Crystal	Space group	Method	Formation energy per atom [eV per atom]
LaIn2IrO6	P42/m	ML-DFT-r2SCAN	-2.0